Surrogate-model predictions

hexagonal GaN, Re occupying one Ga site directly beside substitutional P on the N site / ML-HSE06 (remark: shallow levels aren't counted) / ε(+1/0) referenced to the valence band edge 2.47 eV
SiGe, ordered as zinc blende (the real alloy is random), complex of P substituting for Si and an interstitial K atom at nearest-neighbour separation / surrogate HSE06 (remark: shallow levels aren't counted) / thermodynamic +2/0 level above the valence band 0.84 eV
sapphire (Al2O3), Sn_Al substitution next to a Ni interstitial / ML-estimated HSE06 (remark: shallow levels aren't counted) / E(+2/+1) − E_VBM 3.44 eV
bixbyite Y2O3, Li at an Y site next to a vacancy on the Y site / surrogate HSE06 (remark: shallow levels aren't counted) / transition level above valence band (-2/-3) 2.39 eV
4H-SiC, Cl on C's site next to Ga on C's site / estimated HSE06 (remark: shallow levels aren't counted) / ε(+2/+1) referenced to the valence band edge 2.21 eV
wurtzite BeO, nearest-neighbor pair of an O vacancy and Si in place of one Be atom / ML-estimated HSE06 (remark: shallow levels aren't counted) / -2/-3 charge-state transition energy above the VBM 9.14 eV
HfO2 [Pca21], complex of substitutional Be on the Hf sublattice and a Fe atom occupying a Hf site / surrogate HSE06 (remark: shallow levels aren't counted) / E(0/-1) − E_VBM 1.46 eV
β-Ga2O3, Cu_Ga-Li_i complex / estimated HSE06 (remark: shallow levels aren't counted) / +2/+1 level relative to the VBM 0.23 eV
monoclinic ZrO2, In substituting for Zr paired with one C atom in place of a host O atom at nearest-neighbour distance / surrogate HSE06 (remark: shallow levels aren't counted) / +5/+3 charge-state transition energy above the VBM 2.55 eV
fluorite CaF2, complex of a Ti_Ca substitution and a Zr_Ca substitution / ML-HSE06 (remark: shallow levels aren't counted) / ε(+3/+2) referenced to the valence band edge 5.45 eV
molybdenite (MoS2) [P63/mmc], nearest-neighbour configuration of substitutional Ta on the Mo site and Mg occupying one Mo site / estimated HSE06 (remark: shallow levels aren't counted) / transition level above valence band (-3/-4) 1.38 eV
HfZrO4 [Pc], Lu on Hf's site next to N on O's site, an ordered alloy / ML-HSE06 (remark: shallow levels aren't counted) / position of the +4/+3 level above the VBM 1.23 eV